# Predictions of a model fitted to DFT for known or invented materials

compound; space group; functional; ε(0)
CsYSiS₄; P2₁2₁2₁, No. 19; ML-r2SCAN and r2SCAN+rVV10; 8.8
Ho₂O₂(ZrN₂); P3̄m1, No. 164; ML-r2SCAN meta-GGA; 29.1